Estimates for ideal, clean interfaces

{"compound": "PtGe₂(110) [Pnnm] on an AlF₃(101̄4) [R3̄c] substrate", "method": "ML-r2SCAN+rVV10", "remark": "this method failed a lab check: work of separation", "work of separation W_sep [J/m2]": 0.3}
{"compound": "Fm-3m NdSb(100) on P42/mnm MgTa2O6(100)", "method": "ML-r2SCAN+rVV10", "remark": "this method failed a lab check: work of separation", "work of separation W_sep [J/m2]": 1.15}